{"compound": "Mg2Hf5", "space_group": "Pmmn, No. 59", "method": "ML-DFT (r2SCAN)", "cohesive energy with spin-orbit coupling [eV/atom]": 4.72}
{"compound": "NiPt3S4", "space_group": "P42/m, No. 84", "system": "at 300 K", "method": "ML-DFT (r2SCAN)", "heat capacity weighted anharmonic linewidth percent of frequency": 0.28}
{"compound": "SrMgAl10IrRh", "space_group": "Imm2, No. 44", "method": "ML-DFT (r2SCAN)", "longitudinal sound speed [km/s]": 5.97}
{"compound": "ordered ThGe1.5Si0.5", "space_group": "Pmma, No. 51", "method": "ML-DFT (r2SCAN)", "net moment [μB/atom]": 0.000}
{"compound": "P63/mmc Ti(0001) on Cmcm LaRh(010)", "method": "ML-r²SCAN+rVV10", "contact potential [eV]": 1.94}
{"compound": "Cr32Ge15B", "space_group": "Cm, No. 8", "method": "ML-DFT-PBEsol", "volume [Å³/atom]": 12.0}
{"compound": "MgSc7Br12", "space_group": "R-3, No. 148", "method": "ML-r²SCAN+rVV10", "hole mass (in the ab plane) [m_e]": 9.1}
{"compound": "Al9Cu8Ag17Pt15", "space_group": "P-4m2, No. 115", "method": "ML-DFT (r2SCAN)", "states at the Fermi level [per eV per atom]": 0.265}
{"compound": "Sc6AuIn5", "space_group": "Cmmm, No. 65", "method": "ML-DFT (r2SCAN)", "Poisson ratio": 0.299}
{"compound": "TiRhBi", "space_group": "F-43m", "method": "ML-DFT (r2SCAN)", "r2SCAN gap without the coupling [eV]": 0.98}
{"compound": "La2Y", "space_group": "Cmcm", "method": "ML-DFT (r2SCAN)", "interband ε2 (5 eV)": 3.22}
{"compound": "Ca2Mg15Al5Au16", "space_group": "P21/m, No. 11", "method": "ML-DFT (r2SCAN)", "permittivity at 633 nm (ε2)": 14.7}
{"compound": "BaMg4Si2", "space_group": "P42/mnm", "method": "ML-DFT (r2SCAN)", "daylight through a 10 nm film [%]": 19.3}
{"compound": "LaSF", "space_group": "Pnma, No. 62", "method": "ML-DFT (r2SCAN)", "r2SCAN gap without the coupling [eV]": 2.83}
{"compound": "ordered AgI0.75Cl0.25", "space_group": "I-42m, No. 121", "method": "ML-r²SCAN+rVV10", "vibrational free energy (50 K) [meV/atom]": 11.6}
{"compound": "Ba40La2In14Ga7Ir", "space_group": "P31m, No. 157", "method": "ML-DFT (r2SCAN)", "reflectance (450 nm) [%]": 47.5}